Estimates for ideal, clean interfaces

Calculations on ZrGe(010) [Pnma] on a GeTe(112̄0) [R3m] substrate with ML-r2SCAN+rVV10 (remark: this method failed a lab check: work of separation) yield a work of separation per unit area of 1.7 J/m^2.

Calculations on SrMg(100) [Pm3̄m] on a LaOBr(001) [P4/nmm] substrate with ML-r2SCAN+rVV10 (remark: this method failed a lab check: work of separation) yield a work of separation per unit area of 0.4 J/m^2.

Calculations on Cr₃C(011) [Pnma] on a Ru₂Si(001) [Pnma] substrate with ML-r2SCAN+rVV10 yield a work of separation per unit area of 5.2 J/m^2.

Calculations on LaMg₃(100) [Fm3̄m] on an Al(111) [Fm3̄m] substrate with ML-r2SCAN+rVV10 yield a work of separation per unit area of 1.8 J/m^2.